Estimated by a model fitted to DFT

a film of VTc(100) on GeS(100) was studied in ML-estimated r2SCAN+rVV10 (remark: this method failed a lab check: work of separation), where its interfacial work of separation equals 2.76 J/m2.

a film of Be(0001) on Tl2PtCl6(100) was studied in ML-estimated r2SCAN+rVV10 (remark: this method failed a lab check: work of separation), where its interfacial work of separation equals 0.3 J/m2.

a film of InGaO3(0001) on CsS(011) was studied in ML-estimated r2SCAN+rVV10, where its interfacial work of separation equals 0.59 J/m2.

a film of NdGa2(10-11) on IrO2(110) was studied in ML-estimated r2SCAN+rVV10, where its interfacial work of separation equals 3.61 J/m2.

a film of CaMg2Bi2(0001) on SbI3(01-12) was studied in ML-estimated r2SCAN+rVV10, where its interfacial work of separation equals 0.56 J/m2.

Within ML-estimated r2SCAN+rVV10, a film of SrAg5(0001) on ε-GaSe(0001) (remark: this method failed a lab check: work of separation) is found to have an interfacial work of separation of 0.57 J/m2.

Within ML-estimated r2SCAN+rVV10, a film of PtTe(0001) on LaBi(100) is found to have an interfacial work of separation of 0.77 J/m2.

Within ML-estimated r2SCAN+rVV10, the Ce(001)/Mo2C(101) (ζ-Fe2N type) interface (remark: this method has passed no lab check, and failed one on pairs that react) is found to have an interfacial work of separation of 3.97 J/m2.

Within ML-estimated r2SCAN+rVV10, a film of TaB2(10-11) on LiGa(111) is found to have an interfacial work of separation of 1.55 J/m2.

Within ML-estimated r2SCAN+rVV10, a film of YSe(100) on SnO2(110) (remark: this method failed a lab check: work of separation) is found to have an interfacial work of separation of 2.57 J/m2.

a film of Ca4Sb2O(001) on AuBr(001) was studied in ML-estimated r2SCAN+rVV10, where its interfacial work of separation equals 0.33 J/m2.

Mg(0001) on KMgF3(110) (cubic perovskite structure) was studied in ML-estimated r2SCAN+rVV10 (remark: this method failed a lab check: a work of adhesion's change between two substrates), where its interfacial work of separation equals 0.53 J/m2.

Pbcn W2C(010) on Fm-3m YB12(111) was studied in ML-estimated r2SCAN+rVV10, where its interfacial work of separation equals 5.46 J/m2.

Within ML-estimated r2SCAN+rVV10, a film of bcc W(110) on RbHoS2(11-20) (remark: this method failed a lab check: work of separation) is found to have an interfacial work of separation of 1.52 J/m2.

Within ML-estimated r2SCAN+rVV10, Fddd TiSi2(111) on P63/mmc Mg(10-11) is found to have an interfacial work of separation of 1.6 J/m2.

Within ML-estimated r2SCAN+rVV10, Fdd2 PtF4(010) on P4/nmm TmOI(001) is found to have an interfacial work of separation of 0.21 J/m2.